Properties predicted by machine learning (not first-principles results):

Im-3m Li(110) on F-43m SiC(110)
functional: ML-r²SCAN+rVV10 with HSE06 band edges
remark: this method failed a lab check
hole injection barrier: 1.56 eV